At the ML-r2SCAN level, Al3CrO6 (R3) shows an optical permittivity ε_opt of 3.72.
According to ML-r2SCAN+rVV10 with HSE06 band edges, Rh (001) on HfGeO4 (112) has an n-type Schottky barrier height of 3.02 eV.
According to ML-r2SCAN, RbPuSe4(001) surface (P4/nbm, No. 125) has a γ_surf of 0.30 J m-2.
According to ML-DD-RSH-CAM, interstitial H in Sr3WO6 (P21/c) (remark: further charges may be stable) has a donor level (+1/0) above Ev of 4.75 eV.
According to an ML model of the study of adsorption in HSE06+D4 (starting from r2SCAN's structures), Pr2O3(010) surface (Cmce, No. 64) has a HSE06-D4 Ead of S of -0.30 eV.
According to ML-r2SCAN+rVV10, Ba12Ra3Bi4O21 (R3m, No. 160) has a predicted energy band gap of 2.50 eV.
At the ML-r2SCAN level, Si7Ag3B14 (P21/c, No. 14) shows a ħω_p of 2.43 eV.
At the ML-r2SCAN+rVV10 level, melt-quenched amorphous Cu38Sn32C30 (at.%, 2.379 g/cm3) (remark: a learned potential made the glass) shows an E-modulus of 97 GPa.